The numbers that follow are not calculations or measurements: all are machine-learned estimates of what the specified method would give. Some random noise has been added.

For the bulk-to-interface transfer energy (dopant energy at the best interface site minus that in the semiconductor) for substitutional Be where PdGe meets Ge(001) (remark: an idealized interface), the estimated r2SCAN value is -0.55 eV.
Method: estimated r2SCAN; property: relaxed work of adhesion; structure: the Zn(0001)/CrB-type TaB(111) stack with a sheet density of 4.9e14 H atoms per cm² between the layers (remark: not checked against measurements); value: about 1.8 J/m2.
For interstitial Na and one N atom in an interstitial position side by side in InP (F-43m), we find the estimated HSE06 binding energy (drop in energy from two distant neutral defects to one neutral pair) to be 1.5 eV.
Evaluating the interstitial trapping energy for the dopant-decorated vacancy Si3V in germanium after capturing a single Cr interstitial (remark: all defects neutral) with estimated HSE06 gives 3.64 eV.
For the Fe interstitial in the first coordination shell of the B_i defect in Ge (remark: all defects neutral), the defect-pair binding energy expected from estimated HSE06 is 2.3 eV.
Note on the nearest-neighbour pair of the La-on-Ge substitution and substitutional W in germanium (remark: all defects neutral): pair binding energy with estimated HSE06 is 2.11 eV.
